Estimated by a model fitted to DFT

ML-estimated HSE06 run on wurtzite beryllium oxide, N_O-B_Be associate (remark: shallow levels aren't counted) finished: E_CBM - E(2−/4−) = 0.66 eV
ML-estimated HSE06 run on quartz (silica) [No. 154], F_O-Cd_Si associate finished: E_bind (Cd_Si[1−] + F_O[1+] → (Cd_Si-F_O)[0], energy cost of separating the pair) = 2.85 eV
ML-predicted HSE06 run on InGaZnO4 (IGZO) [No. 10], Cr_i-Ta_In associate, ordered alloy structure finished: E_bind (Ta_In[2+] + Cr_i[3+] → (Ta_In-Cr_i)[5+], energy cost of separating the pair) = -1.54 eV
estimated HSE06 run on monoclinic zirconia, Hf_Zr-Ag_Zr associate (remark: shallow levels aren't counted) finished: acceptor ionization energy (0/1−) = 0.92 eV